Task: estimate the ML-r2SCAN+rVV10 result for Zr₇₅Na₂₅ amorphous alloy (ρ = 3.115 g/cm³) (remark: a learned potential made the glass).
Answer: tensile modulus 89 GPa

Task: estimate the ML-r2SCAN+rVV10 result for a-Sb₂₂Ge₁₂Mg₂₅Se₄₁ (remark: a learned potential made the glass).
Answer: tensile modulus 38.5 GPa

Q: What does ML-r2SCAN+rVV10 give for a-Ge₃₈Te₄₄Se₁₈ (remark: a learned potential made the glass)?
A: The tensile modulus is 22.6 GPa.

Q: What does ML-r2SCAN+rVV10 give for a-Ba₁₀Ge₄Te₅₁S₃₅ (remark: a learned potential made the glass)?
A: The tensile modulus is 19.9 GPa.

Q: What does ML-r2SCAN+rVV10 give for a-N₇₂Hf₁₁H₁₇ (ρ = 2.341 g/cm³) (remark: a learned potential made the glass)?
A: The tensile modulus is 147 GPa.

Q: What does ML-r2SCAN+rVV10 give for amorphous 73.9In₂O₃-15.7SiO₂-10.4MgO (mol%) (remark: a learned potential made the glass)?
A: The tensile modulus is 105 GPa.

Q: What does ML-DFT (r2SCAN) give for Co₃₃Zn₅₂Nb₁₅ amorphous alloy (remark: a learned potential made the glass; the modulus is about 15% above a fully relaxed glass's)?
A: The tensile modulus is 110 GPa.

Q: What does ML-r2SCAN+rVV10 give for a-Sb₃₂Ge₇Te₆₁ (remark: a learned potential made the glass)?
A: The tensile modulus is 20.8 GPa.

Task: estimate the ML-r2SCAN+rVV10 result for amorphous 53TeO₂-47PbO (mol%) (remark: a learned potential made the glass).
Answer: tensile modulus 30.3 GPa

Q: What does ML-r2SCAN+rVV10 give for amorphous 43.7ZrO₂-32.8TiO₂-9.3La₂O₃-14.2SrO (mol%) (remark: a learned potential made the glass)?
A: The tensile modulus is 105 GPa.

Q: What does ML-r2SCAN+rVV10 give for amorphous 83.7TiO₂-9.9Bi₂O₃-6.4La₂O₃ (mol%) (remark: a learned potential made the glass)?
A: The tensile modulus is 103 GPa.

Q: What does ML-r2SCAN+rVV10 give for amorphous 66.7ZnO-33.3Al₂O₃ (mol%) (remark: a learned potential made the glass)?
A: The tensile modulus is 113 GPa.

Q: What does ML-r2SCAN+rVV10 give for a-Si₀.₆₇Zr₀.₂₈B₀.₀₅O₀.₅₂₂N₀.₉₆₉ (remark: a learned potential made the glass)?
A: The tensile modulus is 159 GPa.

Q: What does ML-r2SCAN+rVV10 give for amorphous Sb29S57Te14 (remark: a learned potential made the glass)?
A: The tensile modulus is 20.1 GPa.

Q: What does ML-r2SCAN+rVV10 give for amorphous 56.1SiO₂-15.9In₂O₃-22WO₃-6.1Ga₂O₃ (mol%) (remark: a learned potential made the glass)?
A: The tensile modulus is 61 GPa.

Q: What does ML-r2SCAN+rVV10 give for amorphous 27.4Li₂O-51.9SiO₂-20.7Al₂O₃ (mol%) (remark: a learned potential made the glass)?
A: The tensile modulus is 81 GPa.

Task: estimate the ML-r2SCAN+rVV10 result for Y₅₉Ta₄₁ amorphous alloy (ρ = 2.219 g/cm³) (remark: a learned potential made the glass).
Answer: tensile modulus 57 GPa

Task: estimate the ML-r2SCAN+rVV10 result for amorphous 63.9HfO₂-19.7In₂O₃-16.3B₂O₃ (mol%) (remark: a learned potential made the glass).
Answer: tensile modulus 115 GPa

Q: What does ML-r2SCAN+rVV10 give for a-Al₇₃N₁₉H₈ (ρ = 2.411 g/cm³) (remark: a learned potential made the glass)?
A: The tensile modulus is 131 GPa.

Task: estimate the ML-DFT (r2SCAN) result for amorphous Zr65Al35 (remark: a learned potential made the glass; the modulus is about 15% above a fully relaxed glass's).
Answer: tensile modulus 99 GPa

Task: estimate the ML-r2SCAN+rVV10 result for amorphous 57.5B₂O₃-22SiO₂-20.5TiO₂ (mol%) (remark: a learned potential made the glass).
Answer: tensile modulus 36.3 GPa

Q: What does ML-DFT (r2SCAN) give for Ni₆₂B₂₃Co₁₅ amorphous alloy (remark: a learned potential made the glass; the modulus is about 15% above a fully relaxed glass's)?
A: The tensile modulus is 146 GPa.

Q: What does ML-r2SCAN+rVV10 give for a-Nb₂₆Se₇₄ (remark: a learned potential made the glass)?
A: The tensile modulus is 24.9 GPa.

Task: estimate the ML-r2SCAN+rVV10 result for amorphous 62.9Al₂O₃-27.6ZrO₂-9.5La₂O₃ (mol%) (remark: a learned potential made the glass).
Answer: tensile modulus 134 GPa